# Estimates from a network trained on simulations

ML-r2SCAN gives hexagonal Al2CdHf6 (No. 189) a free-carrier plasma frequency of 3.61 eV. ML-r2SCAN predicts that Ca2In deposited on InAs(110) has a γ_int of -1.16 J/m². ML-r2SCAN predicts that orthorhombic CuGe2Mg2Ni (No. 72) has an estimated VBM–CBM gap of 0.00 eV. ML-HSE06 predicts that NaLi3Bi4Se8 (P312) has an estimated VBM–CBM gap of 1.56 eV. ML-r2SCAN+rVV10 predicts that orthorhombic In4LaRh (No. 63) has a shear elastic modulus of 35.4 GPa. ML-r2SCAN predicts that orthorhombic manganese metal (Mn) (No. 63) has a shear elastic modulus of 50 GPa. ML-r2SCAN predicts that the (10-12) surface of LaRh2Sb2 (P-6m2) has a work function φ of 3.90 eV. ML-HSE06 predicts that F on O's site in Si(TeO3)2 (P21/c) (remark: further charges may be stable) has a (0/-) CTL above the VBM of 4.24 eV. ML-r2SCAN+rVV10 with HSE06 band edges gives F on Se's site in RbBSe3 (P21/c) (remark: further charges may be stable) a (+/0) CTL above the VBM of 0.82 eV. ML-r2SCAN predicts that glassy BaSnGe (atomic ratio Ba:Sn:Ge = 61:23:16) (remark: a learned potential made the glass) has a static dielectric constant of 20.2. ML-r2SCAN with hybrid band edges predicts that amorphous Si0.8Ta0.2O1.8N0.2 on Ge (remark: a learned potential made the glass; this method failed a lab check) has a conduction band offset (CBO, the insulator relative to the semiconductor) of 2.97 eV. ML-r2SCAN with HSE06's shift gives SnGeS glass (atomic ratio Sn:Ge:S = 28:28:44) (remark: a learned potential made the glass; this method failed a lab check) an estimated Tauc optical gap of 0.72 eV. ML-HSE06 gives Zn vacancy in MgZn4S5 (Imm2) (remark: further charges may be stable) a (0/-) CTL above the VBM of 1.00 eV. ML-HSE06 predicts that C on N's site in Si3N4 (Fd-3m) (remark: further charges may be stable) has a (0/-) CTL above the VBM of 1.73 eV. ML-r2SCAN predicts that V3Ir deposited on Ge(110) has a γ_int of 1.15 J/m². ML-HSE06 predicts that tetragonal O10S2SeTe2 (No. 87) has an estimated VBM–CBM gap of 4.18 eV. ML-r2SCAN with HSE06 band edges predicts that the strontium vacancy in rhombohedral Ba2O6PoSr (No. 148) (in the growth limit that most favours this defect) (remark: further charges may be stable) has a formation energy for EF in the middle of the band gap of 1.68 eV. ML-r2SCAN predicts that the neutral barium vacancy in hexagonal AgBaP (No. 194) (Ba-rich) has a defect formation energy of 3.46 eV. ML-r2SCAN predicts that ScPt2 (P63/mmc) has a shear elastic modulus of 65 GPa. ML-r2SCAN+rVV10 with HSE06 band edges predicts that indium on the rhodium site in tetragonal InRh3S6 (No. 141) (remark: further charges may be stable) has a (0/-) CTL above the VBM of 1.39 eV. ML-r2SCAN gives a (0001) slab of rhombohedral Pd2Te3 (No. 166) an OH adsorption energy using the regularized-restored SCAN (r²SCAN) functional of 1.03 eV. ML-r2SCAN+rVV10 gives Al2InCuTe3Pb2S4 (Cmc21) a mh of 1.04 m₀. ML-r2SCAN+U gives monoclinic Cu3MoNbO10Sr2 (No. 12) a shear elastic modulus of 66 GPa. ML-r2SCAN, quasi-harmonic to first order gives monoclinic Co3Ga2In4NiRu2 (No. 5) an average linear CTE at 300 K (r2SCAN) of 12.5 ppm/°C.